| crystal | space group | case | method | remark | result |
|---|---|---|---|---|---|
| Zn₂GeN₂ | P3m1, No. 156 | - | ML-r²SCAN | - | G-modulus 51 GPa |
| largely disordered CdMo/a-ZrO₂ | - | - | ML-r²SCAN | a learned potential made the glass; this method failed a lab check | Φ_m,eff 3.8 eV |
| a-AlLaON (25 at.% Al, 16.7 at.% La, 49.5 at.% O and 8.7 at.% N) | - | - | ML-r²SCAN with HSE06's shift | a learned potential made the glass; this method failed a lab check | predicted E_g (Tauc) 4.5 eV |
| BaRh2(As2O7)2 | P-1 | - | ML-r²SCAN | - | ε(0) 9 |
| a-Y₂Si₂O₇ in contact with 4H-SiC | - | - | ML-r²SCAN with hybrid band edges | a learned potential made the glass; this method failed a lab check | electron barrier height 1.6 eV |
| amorphous Zn80Bi11In9 oxide | - | - | ML-r²SCAN+rVV10 | a learned potential made the glass | density ρ 6.2 g/cm^3 |
| YMgNiZn | F-43m, No. 216 | - | ML-r²SCAN | - | heat of formation -0.2 eV atom⁻¹ |
| TlInS₂ | I4cm, No. 108 | - | ML-r²SCAN+rVV10 | - | orientation-averaged linear expansion coefficient α(300 K) 18 ppm/°C |
| CaP₂F₈ | C2/m, No. 12 | - | ML-r²SCAN and r²SCAN+rVV10 | - | ε(0) 5.2 |
| In₃Fe₂Ga₃O₁₂(110) surface | Ia-3d, No. 230 | - | ML-r²SCAN | - | adsorption energy of CO calculated with the r²SCAN functional -0.8 eV |
| Tm₂AlRhO₆ | R3, No. 146 | - | ML-HSE06 | 4f levels left out | predicted bandgap 3.9 eV |
| monolayer MoSSe (Se side down) on PdBi2 | - | - | ML-r²SCAN+rVV10 | - | energy per unit area to separate the interface into unrelaxed slabs 0.4 J/m2 |
| Nb₂CoB₂ | P4/mnc, No. 128 | Nb–Co antisite pair, charge: 0 | ML-r²SCAN | - | E_f (close antisite pair) 2.6 eV |
| Ti₂Ir₂PdCuAl₂ | P-4m2, No. 115 | - | ML-r²SCAN | - | bulk modulus B_0 205 GPa |
| a-ITZO (Zn:In:Sn = 53:30:17) | - | - | ML-r²SCAN | a learned potential made the glass | static relative permittivity 15 |
| amorphous Hf49Sc23Lu20Zr8 oxynitride with 90% N | - | - | ML-r²SCAN+rVV10 | a learned potential made the glass | density ρ 8.6 g/cm^3 |
| VNi₃OF₇ | C2, No. 5 | - | ML-r²SCAN+U | - | predicted bandgap 1.6 eV |
| Sr₄Cd₂Sn₄Pb₂O₂₁ | P-1, No. 2 | - | ML-r²SCAN | - | effective mass of holes 7 m_e |
| LaZn₅ in contact with ZnO(10-10) | - | - | ML-r²SCAN | - | interface energy -0.6 J/m2 |
| BaInMo₄Se₈O₃ | Cc, No. 9 | - | ML-HSE06 | - | optical dielectric constant 8 |
| CdSb₂ | I4₁22, No. 98 | interstitial Ag | an ML model of the study of a defect (r²SCAN+rVV10, against HSE06's band edges) | further charges may be stable | defect formation energy at mid-gap under the most favorable growth conditions 0.2 eV |
| Hf₇Sn₃B₃P₃(112) surface | I2₁2₁2₁, No. 24 | - | ML-r²SCAN | - | work function φ 4.0 eV |
| K₄OI₂(001) surface | I4/mmm, No. 139 | - | ML-r²SCAN | - | surface energy γ 0.1 J/m2 |
| LuAuIn(20-21) surface | P-62m, No. 189 | - | ML-r²SCAN | - | surface energy γ 1.2 J/m2 |
| ZnZrN₂ | Pnma, No. 62 | - | ML-r²SCAN | - | optical dielectric constant 8.0 |
| VNi₃ in contact with CdTe(110) | - | - | ML-r²SCAN with HSE06 band edges | this method failed a lab check | n-type barrier height -0.1 eV |
| BaSi in contact with AlGaN₂(000-1) | - | - | ML-r²SCAN | - | interface energy 1.1 J/m2 |
| Bi4Cu4S9 | Pnma | - | ML-r²SCAN and HSE06 | - | optical dielectric constant 11 |
| amorphous Ta38Si36Nd16Al10 oxide | - | - | an ML model of a learned potential | - | density ρ 5.0 g/cm^3 |
| SrYCuFeO₅ | P4mm, No. 99 | - | ML-PBEsol+U | without LO-TO splitting | highest-frequency Γ mode without LO–TO splitting 647 cm⁻¹ |
| TiSi₂W | P3, No. 143 | - | ML-r²SCAN | - | orientation-averaged linear expansion coefficient α(300 K) 7 ppm/°C |
| Tl₂Cu₂SbAsS₆ | P-1, No. 2 | - | ML-r²SCAN+rVV10 | - | predicted bandgap 1.0 eV |